compound, symmetry, system, theory, remark, result
1L BiOI/TiSe₂, -, -, ML-r2SCAN+rVV10, -, unrelaxed work of separation W_sep 0.24 J m-2
ordered CdGe₀.₅Si₀.₅P₂, I-4, -, ML-r2SCAN+rVV10, -, "average lattice thermal conductivity κ_L at 300 K without isotope scattering (Boltzmann transport equation, r2SCAN) 13.2 W/(m·K)"
magnesium silicon aluminum oxide glass (Mg₀.₄₁Si₀.₃₇Al₀.₂₂O₁.₄₈), -, -, ML-r2SCAN, a learned potential made the glass, formation energy per atom -2.97 eV atom⁻¹
TiN(001) on B-ended ScB2(11−21) (aluminium diboride structure), -, -, ML-r2SCAN+rVV10, this method failed a lab check, work of separation 2.36 J m-2
4H-SiC(0001)/V₃Pd interface, -, -, ML-r2SCAN with HSE06 band edges, this method failed a lab check, Φ_Bn 0.97 eV
SrCu₂Ga, R-3m, -, ML-r2SCAN+rVV10, -, shear modulus 29.1 GPa
InP(001)/NbIr interface, -, -, ML-r2SCAN with HSE06 band edges, this method failed a lab check, Φ_Bn 0.32 eV
InAlSb2, I-42d, Sb on In's site, ML-r2SCAN with HSE06 band edges, further charges may be stable, trap level E_t − E_v (+/0) 0.71 eV
amorphous Sb8S65Te21Se6, -, -, ML-r2SCAN+rVV10, a learned potential made the glass, formation energy per atom 0.08 eV atom⁻¹
"In₀.₁₂₅Al₀.₈₇₅As–Hg₀.₂₅Cd₀.₇₅S₀.₈₁₂₅Te₀.₁₈₇₅ heterointerface, coherently strained to (001)-oriented GaAs", -, -, ML-HSE06+SOC, this method failed a lab check, conduction band offset ΔE_c (positive if lower in the first layer) -1.06 eV
orthorhombic V₆Si₅(010)/trigonal MgCl₂(0001) contact, -, -, ML-r2SCAN+rVV10 with HSE06 band edges, this method failed a lab check, Φ_Bn 1.86 eV
RbPaAs₂, R-3m, Pa-on-As antisite (Pa_As), ML-r2SCAN with HSE06 band edges, further charges may be stable, trap level E_t − E_v (0/-) 1.19 eV
"AlSiON glass (27.8 at.% Al, 17 at.% Si, 13.8 at.% O and 41.4 at.% N)", -, -, ML-r2SCAN+rVV10, a learned potential made the glass, formation energy per atom -1.68 eV atom⁻¹
"In₀.₅Ga₀.₅As–AlAs₀.₃₇₅P₀.₅₆₂₅Sb₀.₀₆₂₅ heterointerface, coherently strained to (001)-oriented GaP₀.₆₂₅Sb₀.₃₇₅", -, -, ML-HSE06+SOC, this method failed a lab check, conduction band offset ΔE_c (positive if lower in the first layer) 0.23 eV
Os₂NCl₇, P-1, -, ML-r2SCAN+U+rVV10, -, average electron effective mass 7.3 mₑ
BAs(110)/ScB₂ interface, -, -, ML-r2SCAN with HSE06 band edges, this method failed a lab check, Φ_Bn 1.41 eV
fcc elemental silver, -, dilute Nb dopant, ML-r2SCAN, -, solution energy referenced to the solute's elemental chemical potential 1.84 eV
Zr3TaN, Cmcm, -, ML-r2SCAN, -, shear modulus 75 GPa
tetragonal AgAlSe₂(101)/cubic ErAuSn(100), -, -, ML-r2SCAN+rVV10, this method failed a lab check, work of separation 1.16 J m-2
Cs₂MgSiO₄, C2/m, -, ML-r2SCAN, -, estimated band gap E_g 4.69 eV
cubic Laves phase ScCo₂, -, -, ML-r2SCAN, -, bulk resistivity at room temperature 28.6 uOhm cm
Re, P63/mmc, dilute Ba solute, ML-r2SCAN, -, solution energy referenced to the solute's elemental chemical potential 6.68 eV
AuGa₂Se₄, Fd-3m, -, ML-r2SCAN+rVV10, -, ħω_p 2.62 eV
La₂WO₆, P-62c, -, ML-r2SCAN+U and HSE06, -, total (electronic + ionic) dielectric constant 22.6